ML-r2SCAN predicts that Fe₃Au₂Ge (P4/mmm) has a Drude plasma frequency of 5.25 eV. ML-HSE06 predicts that HoMoO4Br (C2/m) (remark: 4f levels left out) has an estimated bandgap of 2.71 eV. ML-HSE06+D3 predicts that Ti₆PNSe₁₃ (R3) has an estimated bandgap of 0.78 eV. ML-r²SCAN with hybrid band edges gives a GaN channel with a Zr₀.₆Be₀.₄O₁.₆ dielectric (remark: a learned potential made the glass; this method failed a lab check) a ΔE_c (Zr₀.₆Be₀.₄O₁.₆ relative to GaN) of 1.66 eV.